Calculated results with some random noise added

o-HfO2 in Pca21, Mg on Hf's site next to Ti on Hf's site; approximate HSE06 (remark: Mg_Hf–Ti_Hf(-4) may not be converged); thermodynamic charge transition level (-3/-4) from the valence band: 5.76 eV